Surrogate-model predictions

Q: What does ML-predicted r²SCAN+rVV10 give for NbP(101) on a CaSO4(100) substrate (remark: this method failed a lab check: work of separation)?
A: The work of separation is 0.86 J/m².

Task: estimate the ML-predicted r²SCAN+rVV10 result for LaZn(110) on a Sb2Te(0001) substrate.
Answer: work of separation 1.28 J/m²

Q: What does ML-predicted r²SCAN+rVV10 give for Ti3Al(0001) on a ScAlO3(110) substrate (remark: this method failed a lab check: work of separation)?
A: The work of separation is 2.15 J/m².

Q: What does ML-predicted r²SCAN+rVV10 give for Ta2Se3(10-1) on a Ti8Se3(001) substrate?
A: The work of separation is 1.53 J/m².

Task: estimate the ML-predicted r²SCAN+rVV10 result for ZrAl3(001) on a t-HfO2(001) substrate (remark: this method failed a lab check: work of separation).
Answer: work of separation 1.48 J/m²

Q: What does ML-predicted r²SCAN+rVV10 give for Bi4Se3(0001) on a ScB2(0001) substrate?
A: The work of separation is 2.89 J/m².

Q: What does ML-predicted r²SCAN+rVV10 give for ScRh3(100) on a CaCd2As2(0001) substrate (remark: this method failed a lab check: work of separation)?
A: The work of separation is 2.47 J/m².

Task: estimate the ML-predicted r²SCAN+rVV10 result for thortveitite-structured Y2Si2O7(110) with a TiAl(101) overlayer (remark: this method failed a lab check: a work of adhesion's change between two substrates).
Answer: work of separation 1.2 J/m²

Task: estimate the ML-predicted r²SCAN+rVV10 result for CuAl2(211) on a tetragonal BaTiO3(210) substrate (remark: this method failed a lab check: work of separation).
Answer: work of separation 2.05 J/m²

Q: What does ML-predicted r²SCAN+rVV10 give for Cu2CdSiSe4(010) on a Ga2Te5(100) substrate?
A: The work of separation is 0.3 J/m².

Q: What does ML-predicted r²SCAN+rVV10 give for Ag(110) on a NdCd(100) substrate?
A: The work of separation is 2.22 J/m².

Q: What does ML-predicted r²SCAN+rVV10 give for Pnnm Pd2B(101) on I41/amd HfSiO4(101) (remark: this method failed a lab check: work of separation)?
A: The work of separation is 1.19 J/m².

Q: What does ML-predicted r²SCAN+rVV10 give for Cu3Al(001) on a Ni(100) substrate?
A: The work of separation is 4.13 J/m².

Q: What does ML-predicted r²SCAN+rVV10 give for cubic GeTe(100) on a RbHoS2(0001) substrate?
A: The work of separation is 0.24 J/m².

Q: What does ML-predicted r²SCAN+rVV10 give for Na(100) on a PdCoO2(01-12) substrate?
A: The work of separation is 1.38 J/m².

Q: What does ML-predicted r²SCAN+rVV10 give for ZrAl3(001) on a ZrC(100) substrate?
A: The work of separation is 2.12 J/m².